Q: What does ML-r2SCAN give for rhombohedral BaPt2Ga (R3m, #160)?
A: The elastic modulus c12 is 71 GPa.

Q: What does ML-r2SCAN give for tetragonal LaPd2ZnGa (I-4m2, #119)?
A: The elastic modulus c12 is 82 GPa.

Task: estimate the ML-r2SCAN result for tetragonal Ti4AgGa3 (I4/mmm, #139).
Answer: elastic modulus c12 76 GPa

Q: What does ML-r2SCAN+rVV10 give for monoclinic C12F12BiCl3N2 (Pc, #7)?
A: The elastic modulus c12 is 11 GPa.

Q: What does ML-r2SCAN give for orthorhombic Cs3POS3 (Cmc21, #36)?
A: The elastic modulus c12 is 12 GPa.

Task: estimate the ML-r2SCAN result for hexagonal Ce2Al7 (P6/mmm, #191).
Answer: elastic modulus c12 42 GPa

Q: What does ML-r2SCAN give for tetragonal ZrTaTi4Mn2Al (P4/nmm, #129)?
A: The elastic modulus c12 is 65 GPa.

Task: estimate the ML-r2SCAN result for cubic niobium(II) oxide (Pm-3m, #221).
Answer: elastic modulus c12 120 GPa

Q: What does ML-r2SCAN give for cubic CrNi3 (Pm-3m, #221)?
A: The elastic modulus c12 is 161 GPa.

Task: estimate the ML-r2SCAN+rVV10 result for PtGeS3 (Pnma).
Answer: elastic modulus c12 20 GPa

Task: estimate the ML-r2SCAN result for cubic LuNi2Cd (Fm-3m, #225).
Answer: elastic modulus c12 106 GPa

Task: estimate the ML-r2SCAN result for tetragonal La2PdAgRu2 (P-421m, #113).
Answer: elastic modulus c12 90 GPa